Approximate values: calculated results with some random noise added.

Entry for the niobium–phosphorus complex (Nb_W–P_Se) in 2H-WSe₂: approximate HSE06 transition level below conduction band (-1/-2) = about 0.48 eV.
Estimated binding energy (positive if they attract) (between neutral defects) for the carbon–gallium complex (C_O–Ga_In) in cubic In₂O₃ (approximate HSE06): 0.48 eV.
With exchange and correlation described by approximate r2SCAN, the energy relative to the main interface site (in place of Si, in the seventh atomic layer of Si) for Tl substituting for Si at the interface between GaP and the Si(001) substrate (at a coverage of 1.69 × 10¹⁴ atoms cm⁻²) is 0.62 eV.
Question: For the magnesium–sulfur complex (Mg_C–S_C) in cubic diamond (C), what is the binding energy (positive if they attract) (between neutral defects) in approximate HSE06? Answer: about 7.24 eV.
The approximate r2SCAN+rVV10 data give the work of separation for B-terminated ditungsten boride (001) with a gold(001) overlayer as about 3.0 J/m².
The short answer is that the approximate HSE06+SOC electron barrier from the first layer into the second for Si0.375Ge0.625/Ge on Ge(110) is about 0.27 eV.
If approximate PBE0 is used for the yttrium–yttrium complex (Y_Hf–Y_Hf) in o-HfO₂ (Pca2₁) (remark: the host may rearrange around Y_Hf–Y_Hf(+1); the host may rearrange around Y_Hf(+1)), the resulting binding energy (positive if they attract) (Y_Hf(0) + Y_Hf(+1) → Y_Hf–Y_Hf(+1)) is 0.6 eV.
For a system consisting of chlorine hopping between interstitial positions in BeO (P6₃mc, wurtzite, charge state -1), the approximate HSE06 migration barrier (in all three dimensions) is about 2.2 eV.
Property: hole barrier from the first layer into the second; system: GaAs₁₋ₓSbₓ (x = 0.375)/AlₓGa₁₋ₓAs (x = 0.75), coherently strained to (001)-oriented GaAs; approximate HSE06+SOC value: 0.98 eV.
With the approximate HSE06+SOC functional, the hole barrier from the first layer into the second for Si₁₋ₓGeₓ (x = 0.90625)/aluminum arsenide, coherently strained to (110)-oriented Ge works out to 1.3 eV.
In this work, the migration barrier (in all three dimensions) for Au migration by the interstitial mechanism in LiTaO3 (R3c, rhombohedral, charge +3) at the approximate HSE06 level is 1.59 eV.
